A fitted model's guesses for real and hypothetical materials (not calculations)

Formula  Symmetry  Method  Remark  Highest optical phonon frequency at Γ [cm⁻¹]
Ba2GeSe4  P1  ML-r²SCAN+rVV10  without LO-TO splitting  294
Ba3Sn2CO9  C2/m  ML-r²SCAN+U  without LO-TO splitting  1282
Al<sub>2</sub>CaGe<sub>2</sub>O<sub>8</sub>  P1, #1  ML-r2SCAN  without LO-TO splitting  952
C7H7CuNO6  C2/c  ML-r2SCAN  without LO-TO splitting  3495
Tc<sub>4</sub>Li<sub>2</sub>O<sub>9</sub>  P-3c1, #165  ML-r2SCAN  without LO-TO splitting  736
SiSnN2  R-3m  ML-HSE06  without LO-TO splitting  762
TlZnSO<sub>4</sub>F  P2<sub>1</sub>/c, #14  ML-r2SCAN  without LO-TO splitting  1191
La2Mn3SnB2O11  Pmn21  ML-r2SCAN  without LO-TO splitting  1130
Cr<sub>4</sub>HgGeS<sub>8</sub>  F-43m, #216  ML-r2SCAN  without LO-TO splitting  365
CuSeSrTe2Y  Cmcm  ML-r²SCAN+rVV10  without LO-TO splitting  191
rubidium dichloroiodate (RbICl<sub>2</sub>)  R-3m, #166  ML-r²SCAN+rVV10  without LO-TO splitting  264
Pb<sub>2</sub>SnBa<sub>9</sub>O<sub>2</sub>  I-4, #82  ML-r2SCAN  without LO-TO splitting  240
K<sub>2</sub>Ba<sub>8</sub>Sr<sub>8</sub>P<sub>2</sub>RhO<sub>39</sub>  P2<sub>1</sub>/c, #14  ML-r2SCAN  without LO-TO splitting  1028
Nb<sub>2</sub>NdCsO<sub>7</sub>  R-3, #148  ML-r2SCAN  without LO-TO splitting  875
Li<sub>7</sub>N<sub>7</sub>WO<sub>24</sub>  R3, #146  ML-r²SCANh  without LO-TO splitting  1467
ordered Mg<sub>0.5</sub>Zn<sub>0.125</sub>Cd<sub>0.375</sub>S  Pm-3m, #221  ML-r²SCAN+rVV10  without LO-TO splitting  303
MgBa<sub>2</sub>F<sub>6</sub>  P4<sub>2</sub>/mnm, #136  ML-r2SCAN  without LO-TO splitting  506
In<sub>2</sub>Hg<sub>5</sub>S<sub>8</sub>  I-4m2, #119  ML-r²SCAN+rVV10  without LO-TO splitting  328
Cs2CrO4  Amm2  ML-r2SCAN  without LO-TO splitting  925
CaGeSe<sub>3</sub>  P2<sub>1</sub>/c, #14  ML-r²SCAN+rVV10  without LO-TO splitting  317
NaNiAuCl6  P-31c  ML-r²SCAN+U  without LO-TO splitting  316
lithium zinc arsenide (LiZnAs)  F-43m, #216  ML-r2SCAN  without LO-TO splitting  328
ordered SiTe<sub>0.25</sub>S<sub>0.75</sub>  Pmn2<sub>1</sub>, #31  ML-r²SCAN+rVV10  without LO-TO splitting  494
Ga<sub>2</sub>Mg<sub>3</sub>N<sub>4</sub>  P-3m1, #164  ML-HSE06  without LO-TO splitting  764
Ti<sub>3</sub>SnO<sub>8</sub>  P2, #3  ML-HSE06  without LO-TO splitting  835
VTe<sub>2</sub>Pd<sub>3</sub>S<sub>2</sub>  Pmn2<sub>1</sub>, #31  ML-r2SCAN  without LO-TO splitting  409
YSiSSe  P3m1, #156  ML-r²SCAN+rVV10  without LO-TO splitting  485
yttrium orthoarsenate (YAsO<sub>4</sub>)  I4<sub>1</sub>/amd, #141  ML-r2SCAN  without LO-TO splitting  895
Cr<sub>3</sub>CoLi<sub>4</sub>O<sub>8</sub>  P2/m, #10  ML-r²SCAN+U+rVV10  without LO-TO splitting  655
Li<sub>2</sub>Cu<sub>3</sub>Te<sub>4</sub>Pb<sub>2</sub>Cl<sub>10</sub>  Pc, #7  ML-r2SCAN  without LO-TO splitting  349
V<sub>2</sub>RbF<sub>6</sub>  Fd-3m, #227  ML-r²SCAN+U  without LO-TO splitting  528
VCaTlO<sub>4</sub>  Pnma, #62  ML-r2SCAN  without LO-TO splitting  899